# Machine-learning estimates for known or invented materials (not simulated directly)

Calculations on C20H14Cl2N2 (space group P21/c, monoclinic) with ML-HSE yield an estimated E_g of 3.0 eV. Calculations on Au2SnSb (space group Pmmn) with ML-r²SCAN yield an estimated E_g of 0.0 eV. With ML-r²SCAN, we obtain for K3RbCr2SeO10 (space group P-3m1) an electron effective mass m* of 11 m₀. Calculations on Pd hopping between interstitial positions in LaPd2C2 (space group I4/mmm, tetragonal) (path: the easiest) with ML-r²SCAN on a learned potential's paths yield a migration barrier of 0.4 eV. Calculations on a NiGeO3(0001) slab (space group R-3, rhombohedral) with ML-r²SCAN+rVV10 yield an E_vac − E_VBM of 5.4 eV. Calculations on the Ti2Ga3/AlGaN2 (0001) contact with ML-r²SCAN yield a specific interfacial energy of 0.6 J/m2. With ML-r²SCAN, we obtain for HSrPO4 (space group P31c, trigonal) an ε_∞ of 2.6. With ML-r²SCAN, we obtain for YGaNi3Ag5Sn3 (space group P-62m) a bulk modulus B_0 of 108 GPa.